Estimated by a model fitted to DFT

ML-predicted HSE06 gives a complex of a niobium substitutional on hafnium and the carbon interstitial in baddeleyite-type hafnia a pair binding energy (positive if bound) for (Nb(Hf)-Cᵢ)⁺ from Nb(Hf)⁺ + Cᵢ⁰ of 0.58 eV.
surrogate HSE06 gives a complex of a sodium substitutional on silicon and a silicon-on-nitrogen antisite in beta-silicon nitride (space group P6₃/m, no. 176) (remark: shallow levels aren't counted) a transition level (2−/4−) above Ev of 4.98 eV.
ML-estimated HSE06 predicts that Ag on Si's site next to Ga on Si's site in diamond cubic Si (space group Fd-3m) has a pair binding energy (positive if bound) for neutral pair from neutral constituents of 1.33 eV.
estimated HSE06 predicts that a complex of a niobium substitutional on aluminum and a tin substitutional on aluminum in sapphire (aluminum oxide) has a pair binding energy (positive if bound) for (Nb(Al)-Sn(Al))⁺ from Nb(Al)⁰ + Sn(Al)⁺ of 0.33 eV.
estimated HSE06 predicts that a complex of an indium substitutional on silicon and a silicon-on-carbon antisite in 4H-silicon carbide (space group P6₃mc, no. 186) has a pair binding energy (positive if bound) for Fermi level at the valence band maximum of 1.61 eV.
estimated HSE06 predicts that a complex of a barium substitutional on zirconium and a niobium substitutional on zirconium in m-zirconium dioxide has a pair binding energy (positive if bound) for neutral pair from neutral constituents of 2.58 eV.
estimated r²SCAN gives rhenium interstitial migration in zinc(II) selenide (ZnSe) (+1 charge state) a migration barrier of 1.15 eV.
ML-predicted HSE06 gives a complex of a beryllium substitutional on hafnium and a lanthanum substitutional on zirconium in HZO (HfZrO₄) (space group Pc, no. 7) (an ordered alloy) a pair binding energy (positive if bound) for neutral pair from neutral constituents of 1.79 eV.